compound	space group	case	method	remark	result
orthorhombic BiCrS3	Pnma, No. 62	-	ML-r²SCAN+rVV10	without LO-TO splitting	maximum zone-center phonon frequency (no LO-TO splitting) 356 cm-1
Sc3Hf2B4N3	P63mc	-	ML-GGA-PBEsol	-	shear modulus 205 GPa
cubic GeTe(111)/TiO2(100) (P4_2/mnm) junction, lattice match 2	-	-	ML-r²SCAN+rVV10 with HSE06 band edges	-	ΔE_v (GeTe relative to TiO2) 3.3 eV
Ca4P2O(001) covered by TiSi(210)	-	-	ML-r²SCAN+rVV10 with HSE06 band edges	this method failed a lab check	n-type Schottky barrier height 0.6 eV
rhombohedral Ca3Pd4Bi2	R-3m, No. 166	-	ML-r²SCAN	-	formation energy -0.7 eV per atom
tetragonal ZrZn4Ti8(100) surface	I4/mmm, No. 139	-	an ML model of the study of adsorption in HSE06 (starting from r²SCAN's structures)	-	HSE06 adsorption energy of CO -3.8 eV
hexagonal Lu2RuO5	P6_3/mmc, No. 194	interstitial oxygen	ML-HSE	further charges may be stable	ε(0/-) − E_v 1.0 eV
La3AuGe3	Cmcm	(021) surface	ML-r²SCAN	-	surface energy per unit area 0.9 J/m^2